Learned estimates of DFT results for possibly hypothetical materials (not first-principles results).

Pt3Sn(111) on top of Ni2B(112) was studied in ML-r2SCAN+rVV10 (remark: this method failed a lab check), where its ideal work of separation equals 3.52 J/m². The (110) surface of NbIrZn (F-43m) was studied in ML-r²SCAN, where its surface formation energy equals 1.78 J/m². Within ML-r2SCAN+rVV10, PtY6Cl10 (No. 31) is found to have an effective hole mass of 1.21 mₑ. CuTlKF6 (No. 149) was studied in ML-r²SCAN, where its effective hole mass equals 38 mₑ. P2/c LuTaO4(010)/P21/m Zn3W2O9(001) was studied in ML-r2SCAN+rVV10 with HSE06 band edges, where its valence band offset ΔEv (positive if lower in Zn3W2O9) equals -0.87 eV. Within ML-r²SCAN, Au2AgNaS4 (No. 103) is found to have an optical dielectric constant calculated with r2SCAN of 7.90. Within ML-HSE06, VAgK2Se4 (No. 70) is found to have a predicted energy gap of 1.84 eV. Al3AgS5 (No. 4) was studied in ML-HSE06, where its predicted energy gap equals 3.75 eV. Within ML-r2SCAN+rVV10 with HSE06 band edges, Fm-3m RbF(100)/Fm-3m Xe(100) is found to have a valence band offset ΔEv (positive if lower in Xe) of 0.66 eV. Within ML-r2SCAN+rVV10, PaLi4Na2S5 (No. 15) (temperature: 300 K) is found to have an isotopically pure lattice thermal conductivity of 2.70 W m-1 K-1. Within ML-HSE06, the (20-1) surface of Ga4SiO8 (C2/m) (from the bulk band edges) is found to have a VBM depth below vacuum of 10.01 eV. Ac7NdO8Te4 (No. 11) was studied in ML-r²SCAN, where its electronic part of the relative permittivity (εel) equals 5.62. A (010) slab of Zn7La (No. 71) was studied in ML-r²SCAN, where its surface formation energy equals 1.11 J/m². Within ML-r2SCAN+rVV10, Hf-Ta-La-O-N glass (cation ratio Hf:Ta:La = 39:36:25, N/(N+O) = 0.5) (remark: a learned potential made the glass) is found to have a formation energy per atom of -2.53 eV atom⁻¹. Fm-3m PbF2(111) on top of Pnma Sb2S3(101) was studied in ML-r2SCAN+rVV10 (remark: this method failed a lab check), where its ideal work of separation equals 0.33 J/m². Mo_{V} in SrVO5SeF (No. 61) was studied in ML-r2SCAN with HSE06 band edges (remark: further charges may be stable), where its ε(0/-) − Ev equals 4.21 eV. A (105) slab of BeAu2 (No. 139) was studied in ML-LDA, where its work function φ equals 5.32 eV. Within ML-r2SCAN+rVV10, CuAu(101) on top of MgWO4(−111) (remark: this method failed a lab check) is found to have an ideal work of separation of 0.63 J/m². Within ML-r2SCAN+rVV10, Fm-3m VN(100) on top of P4/nmm Ba2OTe(001) (remark: this method failed a lab check) is found to have an ideal work of separation of 0.56 J/m². Within ML-r2SCAN+rVV10, Si-Zr-O-N glass (cation ratio Si:Zr = 82:18, N/(N+O) = 0.73) (remark: a learned potential made the glass) is found to have a dens. of 3.45 g/cm^3. Within ML-r2SCANh, neutral V_{O} in Co2Lu3Y3O12 (No. 9) (oxygen-rich environment) is found to have a defect formation enthalpy ΔHf of 4.09 eV. Cd(0001) on top of LaGaO3(100) was studied in ML-r2SCAN+rVV10 with HSE06 band edges, where its n-SBH equals 1.68 eV. CuPd(110) on top of ZrC(001) was studied in ML-r2SCAN+rVV10 (remark: this method failed a lab check), where its ideal work of separation equals 2.80 J/m². VPd2 on InP(001) was studied in ML-r²SCAN, where its interface energy E_int equals -0.06 J/m².